# Properties predicted by machine learning for known or invented materials

We ran ML-HSE on Bi2Zn7EuSr7Sb7 (space group No. 63) and found that its estimated E_g is 0.2 eV.
When strontium orthotitanate (space group No. 55) is calculated with ML-HSE, the estimated E_g is 4.2 eV.
We ran ML-HSE on In2Si5Bi2 (space group P4/m) and found that its estimated E_g is 0.0 eV.
We ran ML-DD-RSH-CAM with spin-orbit coupling on Co4TiRe3O12 (space group Cm) and found that its estimated E_g is 1.9 eV.